Output of a DFT surrogate (not first-principles results):

When amorphous Si45Co32Ti16Al7 oxide is calculated with ML-r²SCAN with HSE06's shift (remark: a learned potential made the glass; this method failed a lab check), the estimated optical gap E_opt from Tauc extrapolation is 4.37 eV.

We ran ML-r²SCAN+rVV10 with HSE06 band edges on the cubic KMgF₃(110)/cubic Ge(110) heterointerface and found that its VBO (KMgF₃ − Ge) is -6.94 eV.

When a-Ti₀.₉Si₀.₁O₂/GaSb is calculated with ML-r²SCAN with hybrid band edges (remark: a learned potential made the glass; this method failed a lab check), the conduction band offset (CBO, barrier for electrons) is 0.89 eV.

We ran ML-r²SCAN+rVV10 on glassy ZnO-HfO₂-WO₃ (21 mol% HfO₂ and 10 mol% WO₃, balance ZnO) (remark: a learned potential made the glass) and found that its ΔEf is -2.22 eV/atom.